Machine-learning estimates, not calculations

silicon, single Li interstitial immediately neighbouring the Co interstitial / ML-HSE06 (remark: shallow levels aren't counted) / transition level above valence band (+1/0) 1 eV
bulk 2H-WSe2, complex of S at a site normally held by Se and substitutional Ga on the W site at nearest-neighbour separation / surrogate HSE06 (remark: shallow levels aren't counted) / E(0/-1) − E_VBM 0.22 eV
hexagonal La2O3 [P-3m1], substitutional B on the La site immediately neighbouring one P atom in place of a host O atom / ML-HSE06 (remark: shallow levels aren't counted) / thermodynamic +5/+3 level above the valence band 2.3 eV
h-BN [P63/mmc], Sn_B substitutional defect as a nearest neighbour of C at a site normally held by N / estimated HSE06 (remark: shallow levels aren't counted) / +1/0 thermodynamic level (from VBM) 0.88 eV
fluorite CaF2, Be atom occupying a Ca site paired with substitutional C on the Ca sublattice / ML-HSE06 (remark: shallow levels aren't counted) / ε(+2/0) − E_V 4.94 eV
monoclinic ZrO2 [P21/c], P_O substitutional defect paired with substitutional Nb on the Zr site at nearest-neighbour distance / ML-predicted HSE06 (remark: shallow levels aren't counted) / ε(+8/+6) − E_V 1.25 eV
θ-Al2O3, niobium replacing an aluminum atom next to tungsten substituting for aluminum / ML-estimated HSE06 (remark: shallow levels aren't counted) / location of ε(+2/+1) above the valence band edge 3.71 eV
wurtzite GaN, Mo on the Ga sublattice as a nearest neighbour of Sc substituting for Ga / ML-estimated HSE06 (remark: shallow levels aren't counted) / transition level above valence band (+2/+1) 1.53 eV
cubic ZnTe, W-on-Zn substitution next to a single Ga atom replacing Te / ML-predicted HSE06 (remark: shallow levels aren't counted) / thermodynamic charge transition level (+1/0) from the valence band 0.94 eV
beta-Si3N4 [P63/m], vacancy on the Si sublattice in the first coordination shell of one Y atom in place of a host Si atom / ML-estimated HSE06 (remark: shallow levels aren't counted) / transition level above valence band (0/-1) 1.35 eV
wurtzite AlN, nearest-neighbour pair of the Cd-on-Al substitution and an extra Li atom between lattice sites / ML-estimated HSE06 (remark: shallow levels aren't counted) / +1/0 charge-state transition energy above the VBM 0.37 eV
monoclinic HfO2 [P21/c], complex of a copper interstitial and a fluorine interstitial / ML-HSE06 (remark: shallow levels aren't counted) / position of the 0/-2 level above the VBM 5.06 eV
4H-SiC, substitutional W on the C site and a single C atom replacing Si on neighbouring sites / ML-HSE06 (remark: shallow levels aren't counted) / position of the 0/-1 level above the VBM 3.09 eV
zinc-blende ZnS [F-43m], nearest-neighbour pair of Cu occupying one Zn site and the H interstitial / estimated HSE06 (remark: shallow levels aren't counted) / transition level above valence band (0/-2) 2.94 eV
rock-salt MgO, C_O substitution paired with an I atom occupying an O site / estimated HSE06 (remark: shallow levels aren't counted) / ε(+1/0) − E_V 3.51 eV
HfZrO4 [Pc], 1NN complex of a single Ti atom replacing Hf with an interstitial K atom, an ordered alloy / surrogate HSE06 (remark: shallow levels aren't counted) / +1/0 thermodynamic level (from VBM) 3.44 eV